Formula & Symmetry & Functional & Remark & Highest phonon wavenumber at q = 0 (without LO–TO splitting) [cm-1] \\
\hline
K3VO2S2 & P21/c & ML-HSE06 & without LO-TO splitting & 904 \\